A fitted model's guesses for possibly hypothetical materials (not calculations):

[ML-DFT-r2SCAN] In₃LiP₂S₂ [#64], (111) surface: specific surface energy = 0.6 J m-2
[ML-r2SCAN+rVV10] Fr2Pt3Te4 [P21], (101) surface: specific surface energy = 0.4 J m-2